These calculated values have been blurred a little, so none is exact

approximate HSE06 predicts that the P_C-S_C pair in 4H-SiC has a binding energy in the neutral charge state of -0.62 eV. approximate HSE06 gives Bi on Si's site next to a vacancy of Si in silicon (remark: the host may rearrange around v_Si(-2)) a stabilization energy of the pair in Bi_Si(+1) + v_Si(-2) → Bi_Si–v_Si(-1) of 2.46 eV. approximate HSE06 predicts that Si on the La sublattice next to the Zr-on-La substitution in hexagonal La2O3 (remark: the host may rearrange around Si_La–Zr_La(0); a level of Zr_La(0) may be missing) has a binding energy (positive if they attract) (between neutral defects) of 0.97 eV. approximate HSE06 predicts that the Ca_Hf-H_i complex in monoclinic HfO2 has a thermodynamic -1/-3 level above the valence band of 4.63 eV. approximate HSE06 predicts that Ga on Al's site next to a vacancy of Al in corundum (Al2O3) (remark: Ga_Al–v_Al(+3) can rearrange into a lower defect; Ga_Al–v_Al(+2) can rearrange into a lower defect; Ga_Al–v_Al can rearrange into a lower defect) has a transition level above valence band (+3/+2) of -0.3 eV. approximate HSE06 gives the C_O-Mg_Si pair in quartz (SiO2) [P3221] a fixed-charge binding energy for C_O(0) + Mg_Si(-2) → C_O–Mg_Si(-2) of -0.52 eV. approximate HSE06 gives a complex of Be in place of one B atom and a C_N substitution in hexagonal BN a ε(0/-1) − E_V of 2.01 eV. approximate HSE06 predicts that the 1NN complex of substitutional Ti on the Al site with interstitial H in 2H-AlN has a -1/-2 transition level relative to the CBM (downward) of -0.03 eV. approximate HSE06 gives a complex of substitutional Y on the Hf site and one La atom in place of a host Zr atom at nearest-neighbour separation in Hf0.5Zr0.5O2 in hafnia's polar orthorhombic form, with Hf and Zr in alternate (001) planes (remark: the host may rearrange around La_Zr–Y_Hf(+2); the host may rearrange around La_Zr(+1); the host may rearrange around Y_Hf(+1)) a charge-conserving binding energy for La_Zr(+1) + Y_Hf(+1) → La_Zr–Y_Hf(+2) of 0.45 eV. approximate HSE06 predicts that Sr in place of one Zr atom beside C replacing an O atom in monoclinic ZrO2 has a thermodynamic charge transition level (+2/0) from the valence band of 3.34 eV. approximate HSE06 predicts that carbon at a gallium site next to a hydrogen interstitial in alpha-GaN has a binding energy, neutral complex from neutral partners of 3.69 eV.